Machine-learning estimates, not calculations

β-Ga2O3, Be_Ga-Y_Ga pair | ML-HSE06 (remark: shallow levels aren't counted) | transition level above valence band (0/-1): 1.24 eV
polar orthorhombic HfO2, Hf vacancy beside an As_Hf substitution | surrogate HSE06 (remark: shallow levels aren't counted) | -1/-3 thermodynamic level (from VBM): 1.76 eV
diamond cubic Si, interstitial Na as a nearest neighbour of the Pd_Si substitutional defect | ML-HSE06 (remark: shallow levels aren't counted) | 0/-1 level relative to the VBM: 0.94 eV
quartz-type GeO2, nearest-neighbor pair of sulfur substituting for oxygen and phosphorus replacing a germanium atom | ML-estimated HSE06 (remark: shallow levels aren't counted) | ε(+1/-1) − E_V: 4.78 eV
rutile TiO2 in P42/mnm, interstitial H next to interstitial vanadium (V, which isn't a vacancy) | surrogate hybrid DFT (HSE06) (remark: shallow levels aren't counted) | transition level (+4/+3) above E$_v$: 2.01 eV
alpha-quartz SiO2 in P3221, Fe atom at an interstitial site beside a Mg_Si substitution | ML-predicted HSE06 (remark: shallow levels aren't counted) | thermodynamic charge transition level (-1/-2) from the valence band: 6.92 eV
4H-SiC, Mo on Si's site next to P on Si's site | ML-predicted HSE06 (remark: shallow levels aren't counted) | ε(+2/+1) referenced to the valence band edge: 1.07 eV
zinc-blende GaAs in F-43m, nearest-neighbour configuration of Y at a site normally held by Ga and one As atom in place of a host Ga atom | surrogate HSE06 (remark: shallow levels aren't counted) | ε(+2/+1) − E_V: 0.48 eV